{"formula": "Ag2SbTaTe4", "sg": "P-42m", "case": "(100) surface, from the bulk band edges", "xc": "ML-HSE06", "ionization potential [eV]": 4.63}
{"formula": "N8RaSi6", "sg": "Imm2", "case": "(001) surface, from the bulk band edges", "xc": "ML-r²SCAN", "ionization potential [eV]": 4.82}
{"formula": "BaCa2O14P4", "sg": "P-1", "case": "(010) surface, from the bulk band edges", "xc": "ML-r2SCAN+U", "ionization potential [eV]": 7.59}
{"formula": "CrMg2O6Sb", "sg": "P21/c", "case": "(10-1) surface, from the bulk band edges", "xc": "ML-HSE06", "ionization potential [eV]": 6.99}
{"formula": "Ba5MgO9W", "sg": "P-3m1", "case": "(10-12) surface, from the bulk band edges", "xc": "ML-HSE06", "ionization potential [eV]": 4.11}
{"formula": "SrCa2Sb2", "sg": "I-4m2", "case": "(101) surface, from the bulk band edges", "xc": "ML-HSE06", "ionization potential [eV]": 3.59}
{"formula": "InSSe", "sg": "C2", "case": "(100) surface, from the bulk band edges", "xc": "ML-HSE06", "ionization potential [eV]": 6.21}
{"formula": "Ge7In14MgS8", "sg": "R3", "case": "(21-31) surface, from the bulk band edges", "xc": "ML-HSE06", "ionization potential [eV]": 5.28}
{"formula": "CaNaO4P", "sg": "Pnma", "case": "(110) surface, from the bulk band edges", "xc": "ML-HSE06", "ionization potential [eV]": 7.69}
{"formula": "AgMgS3Tl", "sg": "Cm", "case": "(010) surface, from the bulk band edges", "xc": "ML-HSE06", "ionization potential [eV]": 6.15}
{"formula": "K3Na2Tb5Se6S4", "sg": "C2/c", "case": "(010) surface, from the bulk band edges", "xc": "ML-HSE06", "remark": "4f levels left out", "ionization potential [eV]": 5.24}
{"formula": "CaO6Ta2", "sg": "P42/mnm", "case": "(001) surface, from the bulk band edges", "xc": "ML-HSE06", "ionization potential [eV]": 6.15}
{"formula": "C17H15IO2S", "sg": "P-1", "case": "(10-1) surface, from the bulk band edges", "xc": "ML-r²SCAN", "ionization potential [eV]": 5.26}
{"formula": "OPTa", "sg": "C2/m", "case": "(010) surface, from the bulk band edges", "xc": "ML-HSE06", "ionization potential [eV]": 5.76}
{"formula": "F7K2Pa", "sg": "C2/c", "case": "(20-1) surface, from the bulk band edges", "xc": "ML-r²SCAN", "ionization potential [eV]": 9.00}
{"formula": "ordered Sn0.5Si0.5O2", "sg": "P213", "case": "(100) surface, from the bulk band edges", "xc": "ML-HSE06", "ionization potential [eV]": 9.48}